{"formula": "Nb2B3SbTe3O18", "sg": "P-1, #2", "xc": "ML-r2SCAN+rVV10", "modulus of elasticity in shear [GPa]": 45.2}
{"formula": "amorphous Ta0.9Ba0.1O2.35 on GaN", "xc": "ML-r2SCAN with hybrid band edges", "remark": "a learned potential made the glass; this method failed a lab check", "conduction band lineup (Ta0.9Ba0.1O2.35 measured from GaN) [eV]": 1.38}